Output of a DFT surrogate for real and hypothetical materials (not calculations)

[ML-HSE06] SrZnPF in P4/nmm, tetragonal, vanadium on the Zn site (remark: further charges may be stable): (+1/0) defect level above the top of the valence band = 0.8 eV
[ML-HSE06] zinc metasilicate in R3̄, rhombohedral, point defect Oᵢ (remark: further charges may be stable): (+1/0) defect level above the top of the valence band = 1.1 eV
[ML-r2SCAN with HSE06 band edges] SrZnF4 in I4/mcm, Sr on Zn's site (remark: further charges may be stable): (+1/0) defect level above the top of the valence band = 1.4 eV
[ML-HSE06] DyPS₄ in I4₁/acd, tetragonal, point defect V_{S} (remark: further charges may be stable; 4f levels left out): (+1/0) defect level above the top of the valence band = 1.0 eV
[ML-HSE06] Sr₂In₂O₅ (strontium indium oxide) in C2/m, monoclinic, point defect N_{O} (remark: further charges may be stable): (+1/0) defect level above the top of the valence band = 0.5 eV
[ML-r2SCAN+rVV10 with HSE06 band edges] BaYCuTe₃ (barium yttrium copper telluride) in Cmcm, orthorhombic, point defect Mg_{Cu} (remark: further charges may be stable): (+1/0) defect level above the top of the valence band = 1.1 eV
[ML-r2SCAN with HSE06 band edges] PbTa2O6 in Pnma, O vacancy (remark: further charges may be stable): (+1/0) defect level above the top of the valence band = 3.3 eV
[ML-HSE06] La3CuSnSe7 in P63, Zr on La's site (remark: further charges may be stable): (+1/0) defect level above the top of the valence band = 1.7 eV
[ML-r2SCAN+rVV10 with HSE06 band edges] divanadium pentoxide in Pmmn, orthorhombic, point defect F_{O} (remark: further charges may be stable): (+1/0) defect level above the top of the valence band = 2.5 eV
[ML-HSE06] In₃AlS₆ (indium aluminum sulfide) in I4₁/amd, tetragonal, point defect Alᵢ (remark: further charges may be stable): (+1/0) defect level above the top of the valence band = 2.1 eV
[ML-HSE06] AgCd₂InSe₄ (silver cadmium indium selenide) in I4̄2m, tetragonal, point defect Hᵢ (remark: further charges may be stable): (+1/0) defect level above the top of the valence band = 1.2 eV
[ML-HSE06] CdGeTeO₆ in P312, trigonal, point defect Teᵢ (remark: further charges may be stable): (+1/0) defect level above the top of the valence band = 3.4 eV
[ML-HSE06] KBi₂CuTe₄ (potassium bismuth copper telluride) in Cmc2₁, orthorhombic, point defect Hᵢ (remark: further charges may be stable): (+1/0) defect level above the top of the valence band = 0.9 eV
[ML-HSE06] GeSi₂Te₅ in P2₁/c, monoclinic, point defect Hᵢ (remark: further charges may be stable): (+1/0) defect level above the top of the valence band = 0.7 eV
[ML-HSE06] YAu₂O₄ (yttrium gold oxide) in C2/c, monoclinic, point defect V_{O} (remark: further charges may be stable): (+1/0) defect level above the top of the valence band = 0.6 eV
[ML-r2SCAN with HSE06 band edges] Ba4NaFeO6 in Cmcm, O vacancy (remark: further charges may be stable): (+1/0) defect level above the top of the valence band = 2.8 eV
[ML-DD-RSH-CAM] tristrontium phosphate in R3̄m, rhombohedral, point defect Oᵢ (remark: further charges may be stable): (+1/0) defect level above the top of the valence band = 2.5 eV
[ML-HSE06] Ba₁₂U₈TeP₇O₂₀ in P1̄, triclinic, point defect V_{U} (remark: further charges may be stable): (+1/0) defect level above the top of the valence band = 0.4 eV
[ML-r2SCAN with HSE06 band edges] BaNaScSe₂S in Cmcm, orthorhombic, point defect V_{Se} (remark: further charges may be stable): (+1/0) defect level above the top of the valence band = 2.1 eV
[ML-HSE06] Ba₂Pt₃O₈ (barium platinum oxide) in C2/m, monoclinic, point defect Baᵢ (remark: further charges may be stable): (+1/0) defect level above the top of the valence band = 1.6 eV
[ML-r2SCAN+rVV10 with HSE06 band edges] ZrWSe₂S₂ in Amm2, orthorhombic, point defect Zrᵢ (remark: further charges may be stable): (+1/0) defect level above the top of the valence band = 0.9 eV
[ML-r2SCAN with HSE06 band edges] MgAl₂C₂ (magnesium aluminum carbide) in P3̄m1, trigonal, point defect Sc_{Mg} (remark: further charges may be stable): (+1/0) defect level above the top of the valence band = 2.0 eV
[ML-r2SCAN+rVV10 with HSE06 band edges] In₂AsP in R3m, rhombohedral, point defect P_{In} (remark: further charges may be stable): (+1/0) defect level above the top of the valence band = 0.8 eV
[ML-r2SCAN+rVV10 with HSE06 band edges] WMoS₄ (tungsten molybdenum sulfide) in P3̄m1, trigonal, point defect H_{S} (remark: further charges may be stable): (+1/0) defect level above the top of the valence band = 0.4 eV